Rough figures, taken from calculations and perturbed at random

{"compound": "monoclinic HfO2", "space_group": "P21/c", "system": "W on Hf's site next to Y on Hf's site", "method": "approximate HSE06", "ε(0/-1) above the valence band maximum [eV]": 3.55}
{"compound": "zinc-blende SiGe", "space_group": "F-43m", "system": "B occupying one Ge site next to B on the Si sublattice, an ordered alloy", "method": "approximate HSE06", "remark": "at or just beyond a band edge in HSE06", "transition level above valence band (0/-2) [eV]": 0.65}
{"compound": "monoclinic ZrO2", "space_group": "P21/c", "system": "Al atom occupying a Zr site next to C substituting for O", "method": "approximate HSE06", "remark": "the host may rearrange around Al_Zr–C_O(+5); Al_Zr–C_O(+5) may not be converged", "+5/+3 level relative to the VBM [eV]": 1.93}
{"compound": "wurtzite AlN", "system": "complex of Ge at an Al site and substitutional Li on the Al sublattice", "method": "approximate HSE06", "(+1/0) level measured from the valence band maximum [eV]": 1.26}
{"compound": "β-Ga2O3", "system": "substitutional iron on the gallium sublattice paired with substitutional nitrogen on the oxygen sublattice", "method": "approximate HSE06", "remark": "the host may rearrange around Fe_Ga–N_O(+5); Fe_Ga–N_O(+5) may not be converged; the host may rearrange around Fe_Ga–N_O(+4); Fe_Ga–N_O(+4) may not be converged", "+5/+4 charge-state transition energy above the VBM [eV]": 0.44}
{"compound": "zinc-blende GaAs", "space_group": "F-43m", "system": "nearest-neighbor pair of tin substituting for gallium and a Cu_Ga substitution", "method": "approximate HSE06", "remark": "at or just beyond a band edge in HSE06", "+1/0 charge-state transition energy above the VBM [eV]": 0.16}
{"compound": "zinc-blende ZnTe", "system": "Cl on Te's site next to P on Te's site", "method": "approximate HSE06", "remark": "the host may rearrange around Cl_Te–P_Te(-2)", "0/-2 thermodynamic level (from VBM) [eV]": 1.89}
{"compound": "zircon, ZrSiO4", "system": "F on O's site next to a vacancy of O", "method": "approximate HSE06", "thermodynamic charge transition level (+3/+1) from the valence band [eV]": 3.29}
{"compound": "Hf0.5Zr0.5O2 in hafnia's polar orthorhombic form, with Hf and Zr in alternate (001) planes", "system": "F atom occupying an O site paired with a Mg_Hf substitution", "method": "approximate HSE06", "remark": "the host may rearrange around F_O–Mg_Hf(+1)", "transition level above valence band (+1/-1) [eV]": 1.2}
{"compound": "beta-SiC", "system": "B on the Si site paired with B replacing a Si atom", "method": "approximate HSE06", "0/-1 ionization level above the VBM [eV]": 1.37}
{"compound": "MgO", "space_group": "Fm-3m", "system": "first-neighbour pair formed by a single N atom replacing O and substitutional Ga on the Mg site", "method": "approximate HSE06", "position of the 0/-2 level above the VBM [eV]": 6.66}
{"compound": "rutile SnO2", "space_group": "P42/mnm", "system": "Nb-on-Sn substitution in the first coordination shell of a single N atom replacing O", "method": "approximate HSE06", "remark": "N_O–Nb_Sn(+6) may not be converged; the host may rearrange around N_O–Nb_Sn(+6)", "E(+6/+1) − E_VBM [eV]": 0.74}
{"compound": "α-quartz SiO2", "system": "Mg_Si substitutional defect and K at an interstitial site side by side", "method": "approximate HSE06", "transition level above valence band (0/-1) [eV]": 2.32}
{"compound": "InGaZnO4", "space_group": "P2/m", "system": "Hf_In-V_Ga pair, an ordered alloy", "method": "approximate HSE06", "remark": "Hf_In–v_Ga(+2) can rearrange into a lower defect; the host may rearrange around Hf_In–v_Ga(+2); the host may rearrange around Hf_In–v_Ga(+1); Hf_In–v_Ga can rearrange into a lower defect", "position of the +2/+1 level above the VBM [eV]": 0.1}
{"compound": "β-Si3N4", "system": "B at a Si site paired with a missing N atom", "method": "approximate HSE06", "remark": "B_Si–v_N(-2) has rearranged away from the named sites; B_Si–v_N(-4) can rearrange into a lower defect; the host may rearrange around B_Si–v_N(-4); B_Si–v_N(-4) may not be converged", "E(-2/-4) − E_VBM [eV]": 5.56}
{"compound": "Si-I", "system": "nearest-neighbor pair of Sb on the Si site and S replacing a Si atom", "method": "approximate HSE06", "ε(+1/0) referenced to the valence band edge [eV]": 0.96}